Approximate values from a learned model (not calculations)

rhombohedral V3HfPdSe8 (space group No. 160) by ML-DFT-r2SCAN (remark: without LO-TO splitting) => top zone-centre optical mode 299 1/cm